Estimates, from a fitted model

For each compound: ML-estimated linear thermal expansion coefficient [10⁻⁶/K]; ML-estimated formation enthalpy [eV/atom]; ML-estimated point of fusion [K]
Pm2S3: 12.3, -2.4, 2000
KSrI3: 35.7, -1.8, 810
MgAgP: 17.2, -0.42, 1400
NaGaS2: 16.4, -1.2, 1200
MgSe0.92S0.08 (F-43m, No. 216): 16.2, -1.5, 1700
Sn4.99Ni0.2865Pd1.6235Au3.1: 15.3, -0.31, 820
Zr3AlNO: 8.5, -1.8, 2200
MgMn3Si1.6C0.4O8: 9.4, -2.6, 1600
Li6W5V2O23: 13.3, -2.3, 1100
Tl2Se3: 20.4, -0.23, 650
Cd4B2SeO10 (P2_1/c, No. 14): 11.8, -1.7, 1300
NaHgCl3: 34.0, -1.3, 540
In1.1Fe0.9O3: 8.4, -1.8, 1900
AlW: 7.6, -0.12, 2200
ordered Cs1.5Na0.5WO4: 28.8, -2.3, 1100
Ce0.94La0.06O1.935: 11.3, -3.8, 2800
NdCO3F: 14.9, -3.0, 1400
Mo0.9W0.1PH3O7: 22.4, -1.7, 640
NaCr(SiTe3)2 (C2/c): 15.9, -0.40, 950
SrMgGe2O6: 9.4, -2.6, 1700
Zn2Ge: 17.3, -0.04, 790
Zr3WS3N12: 9.0, -0.47, 1200
CdSi: 15.4, 0.09, 770
DyY3(FeO3)4: 9.5, -2.9, 1900